Estimates, from a fitted model

# ML-estimated bandgap [eV]; ML-estimated characteristic Debye temperature [K]; ML-estimated volume per atom [Å³ per atom]
Hf0.4Zr0.6Se3 1.1 216 23
VNa6O5Cl 3.8 392 15.4
Sr3Sc2As4O16 4.7 422 13.7
ZnN0.06O0.94 3.1 418 12.1
KMn5As3O14 2.7 416 13.2
TiCdS3 1.1 280 20
ZnSe0.85S0.15 2.7 279 22
CoMg2N2 1.3 517 11.6
PH22C3N9O6 6.1 339 8.7
SrTe2.25Se0.75O8 (C2/c) 3.6 267 14.7
Li3CsAs2 0.9 258 23
AgRb2SbSe4 1.6 143 32
AgNaBr2 3.6 171 25
In0.95Ga0.05Te 0.48 164 31
LaC4IO10 4.4 261 16.3
TeZn2S3Cl2 2.4 216 25
Ga2Ba2Te5 1.1 167 35
Li1.6ZnAg0.4SnS4 2.5 287 22
Ir2Ce3O7F2 1.4 325 13.0
In10Gd3Na2K9S25 2.9 228 26
K2CeP1.92As0.08O8 (P21/c) 2.5 369 15.3
SnWSe0.5S3.5 1.1 217 22
copper stannate (CuSnO3) 2.7 393 11.8
Sb8Se9O3 (P-1, triclinic) 1.3 183 25
LiCaP 2.3 495 19.5
Sn0.912Ge0.038In0.04Al0.04Te 0.37 185 32
Ca0.15Sr2.85Bi1.06N0.97O0.05 0.9 257 28
CuAl0.1Ga0.9Te2 1.4 227 27
SnCe2Te4 0.62 189 33
TbKSe2 3.0 236 29
Rb2KScCl3Ir3 1.3 182 26
MoZn2O5 3.3 358 13.5